Task: estimate the ML-HSE06 hybrid DFT result for CsMn3MoO4F4 [Cmcm].
Answer: ε∞ 3.01